NiI2 [Ibam], (010) surface
functional: ML-r2SCAN+rVV10
ionization potential: 5.9 eV

(010)-oriented Ca4FeGa3O10 surface [P21/c]
functional: ML-r2SCAN
ionization potential: 5.4 eV

(1-10)-oriented Cu2NiTaO6 surface [P1]
functional: ML-r2SCAN
ionization potential: 6.2 eV

Ba3MgTe2S3 [P63/m], (10-10) surface
functional: ML-r2SCAN+rVV10
ionization potential: 3.7 eV

(010)-oriented RbCaMoN3 surface [Cmcm]
functional: ML-r2SCAN+rVV10
ionization potential: 2.6 eV

(231)-oriented SrFeSi2O6 surface [I4/m]
functional: ML-r2SCAN+U+rVV10
ionization potential: 4.6 eV

(100)-oriented TlYW2O8 surface [I-4]
functional: ML-r2SCAN
ionization potential: 6.9 eV

(100)-oriented PdHf11O24 surface [P1]
functional: ML-r2SCAN+rVV10
ionization potential: 6.5 eV

(100)-oriented Pu6MnW2O13Cl5 surface [P-1]
functional: ML-r2SCAN+rVV10
ionization potential: 4.2 eV

Sc3VO6 [Ia-3], (111) surface
functional: ML-r2SCAN+rVV10
ionization potential: 4.0 eV

(112)-oriented LiMg4Hg2AlTe8 surface [I-4m2]
functional: ML-r2SCAN
ionization potential: 5.6 eV

(01-1)-oriented C18H20Cl6N2O2Pt surface [P-1]
functional: ML-r2SCAN
ionization potential: 5.9 eV